B2 O4 Sr1 (Pbcn, No. 60), point defect Be_B
functional: ML-r2SCAN with HSE06 band edges
remark: further charges may be stable
(+/0) donor level above the valence band: 0.44 eV